# A fitted model's guesses for real and hypothetical materials (not first-principles results)

When Zr<sub>3</sub>TaSi<sub>3</sub>W<sub>9</sub> in P6<sub>3</sub>/mmc is calculated with ML-r2SCAN, the maximum ρλ over the transport axes is 24.2 ×10⁻¹⁶ Ω m². We ran ML-r²SCAN+rVV10 on Sr<sub>6</sub>Li<sub>8</sub>CaBi<sub>10</sub> in P4mm and found that its maximum ρλ over the transport axes is 380 ×10⁻¹⁶ Ω m². When Bi<sub>5</sub>AgO<sub>4</sub> in I4/m is calculated with ML-r²SCAN+rVV10, the maximum ρλ over the transport axes is 72 ×10⁻¹⁶ Ω m². When Fe2AlB2 in P4/mbm is calculated with ML-r2SCAN, the maximum ρλ over the transport axes is 38.1 ×10⁻¹⁶ Ω m². We ran ML-r2SCAN on CaSrSnGe in Amm2 and found that its maximum ρλ over the transport axes is 61 ×10⁻¹⁶ Ω m². We ran ML-r2SCAN on Ti3InTcPRu4 in Cmm2 and found that its maximum ρλ over the transport axes is 62 ×10⁻¹⁶ Ω m². We ran ML-r2SCAN on Al<sub>12</sub>InSn<sub>3</sub> in P-3 and found that its maximum ρλ over the transport axes is 9.7 ×10⁻¹⁶ Ω m². We ran ML-r2SCAN on NdHfSb in I4/mmm and found that its maximum ρλ over the transport axes is 32.6 ×10⁻¹⁶ Ω m². When Y<sub>2</sub>TaAg in P4/mmm is calculated with ML-r2SCAN, the maximum ρλ over the transport axes is 22.4 ×10⁻¹⁶ Ω m². When ZrNiTe in I4mm is calculated with ML-r2SCAN, the maximum ρλ over the transport axes is 87 ×10⁻¹⁶ Ω m². We ran ML-r2SCAN on VCr<sub>3</sub>Ga<sub>2</sub>C<sub>2</sub> in I4/m and found that its maximum ρλ over the transport axes is 64 ×10⁻¹⁶ Ω m². When ZrCuPS in Pnma is calculated with ML-r2SCAN, the maximum ρλ over the transport axes is 226 ×10⁻¹⁶ Ω m².